ML-r²SCAN gives a neutral iron vacancy (V_Fe) in Co3Fe (P-6m2) (μ_Fe at the Fe-rich limit) a change of net moment of -1.8 μB. ML-r²SCAN gives a neutral Ba vacancy in Ba2MoO5 (I4mm) (Ba-rich) a change of net moment of 0.0 μB. ML-r²SCAN gives a neutral cobalt vacancy (V_Co) in Co2NiS4 (Fd-3m) (μ_Co at the Co-rich limit) a change of net moment of 0.0 μB. ML-r²SCAN predicts that a neutral niobium vacancy (V_Nb) in Al7Nb6 (R-3m) (μ_Nb at the Nb-rich limit) has a change of net moment of 0.0 μB. ML-r²SCAN predicts that a neutral hydrogen vacancy (V_H) in F12HPa2Tl (I4/mcm) (μ_H at the H-rich limit) has a change of net moment of 1.0 μB. ML-r²SCAN predicts that a neutral titanium vacancy (V_Ti) in B4ScTi3 (Cmmm) (μ_Ti at the Ti-rich limit) has a change of net moment of 0.0 μB. ML-r²SCAN gives a neutral iron vacancy (V_Fe) in Al3Au2FeSi4Ti5 (I4mm) (μ_Fe at the Fe-rich limit) a change of net moment of 0.3 μB. ML-r²SCAN gives a neutral strontium vacancy (V_Sr) in GeSe3Sr (R-3) (μ_Sr at the Sr-rich limit) a change of net moment of 0.0 μB. ML-r²SCAN gives a neutral zirconium vacancy (V_Zr) in Fe2Si2Zr (I4/mmm) (μ_Zr at the Zr-rich limit) a change of net moment of -0.1 μB. ML-r²SCAN gives a neutral hydrogen vacancy (V_H) in Pr(HCO2)3 (R3m) (μ_H at the H-rich limit) (remark: 4f moments left out) a change of net moment of 1.0 μB. ML-r²SCAN gives a neutral oxygen vacancy (V_O) in Cr3Fe3O14 (Pbcn) (μ_O at the O-rich limit) a change of net moment of 1.3 μB. ML-r²SCAN predicts that a neutral Sn vacancy in Ba8ZrSn7O24 (I4mm) (Sn-rich) has a change of net moment of 0.0 μB. ML-r²SCAN predicts that a neutral fluorine vacancy (V_F) in F8RaYb2 (C2/m) (μ_F at the F-rich limit) has a change of net moment of 0.9 μB. ML-r²SCAN predicts that a neutral palladium vacancy (V_Pd) in AlPd3 (Pm-3m) (μ_Pd at the Pd-rich limit) has a change of net moment of 0.0 μB. ML-r²SCAN gives a neutral vanadium vacancy (Vac_V) in O7Sr2V2 (P-1) (μ_V at the V-rich limit) a change of net moment of 1.0 μB. ML-r²SCAN+rVV10 gives a neutral barium vacancy (V_Ba) in BaS4Sc2 (Pnma) (μ_Ba at the Ba-rich limit) a change of net moment of 0.0 μB. ML-r²SCAN gives a neutral yttrium vacancy (V_Y) in Nb2O4Y (Pbcm) (μ_Y at the Y-rich limit) a change of net moment of 0.0 μB. ML-r²SCAN+U gives a neutral lanthanum vacancy (V_La) in AcLaNiO6Pt (Pmc2_1) (μ_La at the La-rich limit) a change of net moment of 1.8 μB. ML-r²SCAN predicts that a neutral palladium vacancy (V_Pd) in BaO6PdSc2 (P-31m) (μ_Pd at the Pd-rich limit) has a change of net moment of 1.4 μB. ML-r²SCAN predicts that a neutral copper vacancy (V_Cu) in Cu8NaNi2 (C2/m) (μ_Cu at the Cu-rich limit) has a change of net moment of 0.0 μB. ML-r²SCAN predicts that a neutral scandium vacancy (V_Sc) in Li4NiSc (Pbam) (μ_Sc at the Sc-rich limit) has a change of net moment of 0.0 μB. ML-r²SCAN gives a neutral palladium vacancy (V_Pd) in Co3Pd3RuTi16Zn9 (C2) (μ_Pd at the Pd-rich limit) a change of net moment of 0.0 μB. ML-r²SCAN+U gives a neutral oxygen vacancy (V_O) in Bi3O8 (R-3) (μ_O at the O-rich limit) a change of net moment of -0.1 μB. ML-r²SCAN gives a neutral silicon vacancy (V_Si) in AgSi3Ta2 (Pmmn) (μ_Si at the Si-rich limit) a change of net moment of 0.0 μB.